Estimates for ideal, clean interfaces

- cubic ScPd3(100) on top of trigonal Ta2C(0001): estimated r²SCAN+rVV10 interface separation energy 4.92 J/m2
- Pt(001) deposited on C40-structured TaSi2(11−21): estimated r²SCAN+rVV10 (remark: this method has passed no lab check, and failed one on pairs that react) work of interfacial separation per unit area 4.85 J/m2